Estimates, from a fitted model

Columns: ML-estimated melting point [K]; ML-estimated linear thermal expansion coefficient [10⁻⁶ K⁻¹]; ML-estimated Young's modulus [GPa]; ML-estimated formation energy [eV/atom]
I6 K3 Tb1: 900, 35.1, 14, -1.67
Pr1 Sc1 Se3: 1700, 12.7, 80, -2.05
Ag1 Mn1 Sb1: 1000, 17.2, 55, -0.08
Fe4 Sb3: 1200, 16.5, 110, -0.04
Ba2 Mn3 Pt10: 1700, 9.9, 160, -0.56
Ca1 Cu1 Li3 O8 Y3: 1800, 12.1, 160, -2.94
Lu26Ni8In9 [P4/mbm]: 1300, 12.8, 90, -0.49
TiC4O4: 950, 12.5, 43, -1.20